Machine-learning estimates, not calculations

Compound, Functional, Remark, Interfacial work of separation [J/m2]
Ama2 Sr2GeSe4 (100)/Cc Cu2SiS3 (010) interface, ML-predicted r2SCAN+rVV10, -, 0.56
Ta (110)/Mo2C (110) interface, ML-predicted r2SCAN+rVV10, "this method has passed no lab check, and failed one on pairs that react", 4.7
Au (111)/LaB6 (111) interface, ML-predicted r2SCAN+rVV10, "this method has passed no lab check, and failed one on pairs that react", 1.41
I4/mcm Cr5B3 (101)/Pm-3m NbRh3 (100) interface, ML-predicted r2SCAN+rVV10, -, 5.54
Pm-3m LaZn (110)/Pm-3m SrMg (100) interface, ML-predicted r2SCAN+rVV10, -, 1.49
Rh (001)/TiAl-terminated Ti3AlC (001) interface, ML-predicted r2SCAN+rVV10, "this method has passed no lab check, and failed one on pairs that react", 5.11
Fd-3m ZrMo2 (110)/Im-3m Nb (110) interface, ML-predicted r2SCAN+rVV10, -, 4.38
Fm-3m Pt (110)/Cmc2_1 Si2N2O (110) interface, ML-predicted r2SCAN+rVV10, this method failed a lab check: work of separation, 2.05
Fdd2 PtF4 (110)/I4_1/a SrZnF4 (101) interface, ML-predicted r2SCAN+rVV10, -, 1.22
P3_121 IrGe4 (10-11)/R-3m HgIn (10-14) interface, ML-predicted r2SCAN+rVV10, -, 1.32
Fm-3m Ir (110)/R-3 CaSnF6 (01-12) interface, ML-predicted r2SCAN+rVV10, this method failed a lab check: work of separation, 0.69
P63/mmc Mg(10-10) on Fm-3m PbF2(111), ML-predicted r2SCAN+rVV10, this method failed a lab check: work of separation, 0.75
P-4m2 AlInP2 (001) [zincblende (100)]/Pnma SrHfO3 (010) interface, ML-predicted r2SCAN+rVV10, -, 1.33
I4/mmm Hf3Te2 (001)/P4_2/nmc ZrO2 (001) interface, ML-predicted r2SCAN+rVV10, this method failed a lab check: work of separation, 0.51
Pm-3n V3Si (110)/Pm-3m RuAl (110) interface, ML-predicted r2SCAN+rVV10, -, 4.66
Fm-3m Cu (110)/Cmcm ZrSi2 (001) interface, ML-predicted r2SCAN+rVV10, -, 2.98
C2/m Nb6C5 (11-1)/P2_1/m HfTe3 (001) interface, ML-predicted r2SCAN+rVV10, -, 1.8
P6_3/mmc Er (0001)/Pnma Ru2Si (010) interface, ML-predicted r2SCAN+rVV10, -, 4.16
I4/mcm SrS2 (112)/Pnma SrZrO3 (010) interface, ML-predicted r2SCAN+rVV10, -, 1.15
P312 SrGeTeO6 (11-20)/Pnma YAlO3 (110) interface, ML-predicted r2SCAN+rVV10, -, 2.23
I4/mcm Hf2Si (001)/Fd-3m Ge (100) interface, ML-predicted r2SCAN+rVV10, this method failed a lab check: work of separation, 3.13
Cmcm TaB (001)/P6_3/mmc SrAgP (10-10) interface, ML-predicted r2SCAN+rVV10, this method failed a lab check: work of separation, 1.89
Pa-3 PdSb2 (110)/I-42m Cu2CdSnTe4 (001) interface, ML-predicted r2SCAN+rVV10, this method failed a lab check: work of separation, 0.81
P4/nmm BaHBr (001)/Fm-3m NaCl (100) interface, ML-predicted r2SCAN+rVV10, -, 0.17